Task: estimate the ML-r²SCAN result for a dilute Mn solute in Pt [Fm-3m].
Answer: solution energy E_sol (elemental solute reference) -2.15 eV

Q: What does ML-r²SCAN give for Ru2ZnB [P6/mmm]?
A: The bulk elastic modulus is 234 GPa.

Q: What does ML-r²SCAN give for O8 Si1 Sm4 [Pnma, orthorhombic] (evaluated at temperature T = 300 K)?
A: The lattice thermal conductivity without isotope scattering is 2.37 W/m-K.

Q: What does ML-DD-RSH-CAM give for N2 Na1 V1 [Pna2_1, orthorhombic]?
A: The estimated energy gap is 2.60 eV.

Q: What does ML-r2SCAN+rVV10 give for Sb(0001) on YF3(010) (β-YF3 structure) (remark: this method failed a lab check)?
A: The work of separation W_sep is 0.21 J m-2.

Q: What does ML-r²SCAN give for Ca2 Ge1 O4 [I4_1/amd, tetragonal]?
A: The orientation-averaged linear expansion coefficient α(300 K) is 8.3 ppm/K.

Task: estimate the ML-r²SCAN result for Pt3Al on amorphous SiO2 (remark: a learned potential made the glass).
Answer: unrelaxed W_sep 0.49 J m-2

Q: What does ML-r²SCAN give for a neutral Ga vacancy in Co21 Ga6 Sn2 [Fm-3m, cubic] (gallium chemical potential at its upper limit)?
A: The energy of formation is 1.83 eV.